Formula; Symmetry; System; Theory; Surface formation energy [J/m2]
N7 Zn16 Zr6; Fm-3m, #225; (100) surface; ML-DFT (r2SCAN); 1.4
Au1 Ca24 Mg7 O32; C2/m, #12; (11-1) surface; ML-DFT (r2SCAN); 0.9
LaBiCl6F24; P-1; (001) surface; ML-DFT (r2SCAN); 0.1
As1 S1 Se1 Tl1; P-1, #2; (01-1) surface; ML-r²SCAN+rVV10; 0.3
Al4 Ge2 La1 Pd1; R-3m, #166; (0001) surface; ML-DFT (r2SCAN); 1.2
Ag2 Ba6 Ni1; Amm2, #38; (100) surface; ML-RPBE; 0.2
Ge3 K1 Mn5; I4/mmm, #139; (100) surface; ML-DFT (r2SCAN); 0.9
Pt5Ge2; P63cm; (11-20) surface; ML-DFT (r2SCAN); 1.3
Al1 As1 Ge2 Si2; P3m1, #156; (11-21) surface; ML-r²SCAN+rVV10; 1.4
O4 Rh1 V1; C2/m, #12; (100) surface; ML-r²SCAN+U; 0.9
Mg3 Os1 Ta2; P63/mmc, #194; (11-20) surface; ML-DFT (r2SCAN); 1.4
Au1 Cu4 Zn8; I4/mmm, #139; (101) surface; ML-DFT (r2SCAN); 1.2
Ni1 O6 Rh1 V2; P21/c, #14; (011) surface; ML-DFT (r2SCAN); 1.3
Hf5 Nb3; R-3m, #166; (20-25) surface; ML-DFT (PBEsol); 2.0
Ac1 Ag3; P63/mmc, #194; (21-30) surface; ML-r²SCAN+rVV10; 1.1
Ca3MoO6; R-3c; (11-20) surface; ML-r²SCAN+U; 0.9